Neural-network predictions (not simulated directly).

Pt₂NiGe (space group Fmmm, orthorhombic)
functional: ML-DFT-r2SCAN
elastic constant C44: 62 GPa

YPd₂Zn₁₀ (space group C222₁, orthorhombic)
functional: ML-DFT-r2SCAN
volume: 15 Å^3/atom

Te2H5N11O2 (space group Amm2)
functional: ML-r2SCAN+rVV10 shifted to the HSE06 gap
real refractive index (589 nm): 2.1

Li2Al2Se3Te (space group C2)
functional: ML-DFT-r2SCAN
maximum longitudinal piezoelectric stress coefficient: 0.2 C m⁻²

Sr2SnO2S2 (space group C2/m)
functional: ML-DFT-HSE06
predicted minimum direct band gap with spin-orbit coupling: 3.7 eV

Tm₄Ti₂Fe₃Bi₃ (space group P2₁/m, monoclinic)
functional: ML-DFT-r2SCAN
universal elastic anisotropy index: 0.4

Bi₂Si₂O₇ (space group P1̄, triclinic)
functional: ML-DFT-r2SCAN
electron m* (∥ c): 0.9 m₀

Rb₃Tl₂Cl₉ (space group R3̄c, rhombohedral)
functional: ML-r2SCAN + spin-orbit coupling
spin-splitting parameter α of the valence band: 0.000 eV Å